A fitted model's guesses for materials that may not exist.

[ML-DFT-r2SCAN] rhombohedral CaSrC2O6 [R-3], at 300 K: frequency below which heat is carried (90%) = 186 cm-1
[ML-r²SCAN+U] RaCo2V2O8 [I41/acd], at 300 K: frequency below which heat is carried (90%) = 186 cm-1
[ML-DFT-r2SCAN] orthorhombic erbium aluminum sulfide Er3AlS6 [Cmc2_1], at 300 K: frequency below which heat is carried (90%) = 93 cm-1
[ML-r²SCAN+rVV10] rhombohedral PtAs2S6 [R3], at 300 K: frequency below which heat is carried (90%) = 90 cm-1